| Compound | Space group | System | Method | Remark | Result |
|---|---|---|---|---|---|
| B6 Mg1 O18 Sn1 Sr6 | R3̄, rhombohedral | - | ML-r2SCAN | - | incompressibility 88 GPa |
| Au1 Na4 O6 Rh1 | C2, monoclinic | - | ML-r2SCAN+U | - | average electron effective mass 10.9 mₑ |
| NaYGe4 | P4/nbm | (100) surface | ML-r2SCAN+rVV10 | - | surface energy γ 0.82 J/m² |
| YIr/H-terminated diamond(110) | - | - | ML-r2SCAN with HSE06 band edges | this method failed a lab check | electron injection barrier 4.09 eV |